Crystal & Symmetry & Case & Functional & Remark & Result \\
\hline
CaMgAl3 & I-4m2 & - & ML-r²SCAN & - & unscreened plasma frequency 4.4 eV \\
Ni12B5As & P-3 & - & ML-r²SCAN & - & ΔHf -0.2 eV atom⁻¹ \\
In0.5Al0.25Ga0.25As/AlAs0.3125P0.0625Sb0.625 on GaSb(001) & - & - & ML-HSE06+SOC & this method failed a lab check & valence band offset ΔEv (positive if lower in AlAs0.3125P0.0625Sb0.625) 0.0 eV \\
Zr4RhPt & Pc & - & ML-r²SCAN & - & unscreened plasma frequency 2.3 eV \\
a-Ge45Se17Si38 & - & - & ML-r²SCAN & a learned potential made the glass & total dielectric constant (electronic + ionic) 17 \\
LaOBr(001) with a Rh(001) overlayer & - & - & ML-r2SCAN+rVV10 with HSE06 band edges & - & n-SBH 1.7 eV \\
CdGa4As4S & R3m & Pm on Cd's site & ML-r2SCAN with HSE06 band edges & further charges may be stable; 4f levels left out & (+1/0) CTL above the VBM 1.2 eV \\
Sr2RuOCl6 & Cc & (010) surface, from the bulk band edges & ML-r²SCAN & - & ionisation energy 6.4 eV \\
SnO(MoO4) & C2/c & - & ML-r²SCAN & - & ε(0) 11 \\
ScTaO4 & Cmc21 & Sc self-interstitial, under the most favorable growth conditions for the defect & ML-r2SCAN with HSE06 band edges & further charges may be stable & formation energy with the Fermi level at midgap -2.1 eV \\
CsSc4Ta2Si2C6 & P4/mmm & (103) facet & ML-r²SCAN & - & vacuum work function 3.1 eV \\
MgBeSn2P4 & I-4 & - & ML-r2SCAN+rVV10 & - & directionally averaged lattice thermal conductivity κl at 300 K for a monoisotopic composition (Peierls–Boltzmann equation, r2SCAN) 23 W/mK \\